Machine-learning estimates, not calculations

Calculations on the K interstitial paired with the C interstitial at nearest-neighbour distance in alpha-SnO with surrogate HSE06 (remark: shallow levels aren't counted) yield a +3/+1 level relative to the VBM of 0.18 eV. Calculations on a complex of substitutional B on the C sublattice and a V_C vacancy in diamond with ML-HSE06 yield a binding energy (positive if they attract) (between neutral defects) of 3.88 eV. Calculations on interstitial boron diffusion in SiO2 [P3221] (α-quartz, charge +1) with estimated r2SCAN yield a hopping barrier for long-range diffusion of 1.43 eV. Calculations on interstitial C next to interstitial Ni in HfO2 [Pca21] with ML-predicted HSE06 yield a binding energy for C_i(+4) + Ni_i(0) → C_i–Ni_i(+4) of 0.57 eV. With surrogate HSE06, we obtain for a single K atom replacing Zr directly beside the Ni_i defect in monoclinic ZrO2 a pair binding energy (K_Zr(-1) + Ni_i(+2) → K_Zr–Ni_i(+1)) of 1.14 eV. Calculations on Be occupying one W site immediately neighbouring P at a site normally held by Se in 2H-WSe2 with surrogate HSE06 yield a charge-conserving binding energy for Be_W(0) + P_Se(0) + h⁺ → Be_W–P_Se(+1) of 0.79 eV. Calculations on the Al_Ga-F_i complex in monoclinic Ga2O3 with ML-HSE06 yield a binding energy (positive if they attract) (Al_Ga(0) + F_i(0) → Al_Ga–F_i(0)) of 0.12 eV. With ML-r2SCAN, we obtain for the 0 state of Be on interstitial sites in SiC [F-43m] (3C) a kinetic barrier to long-range diffusion of 2.04 eV.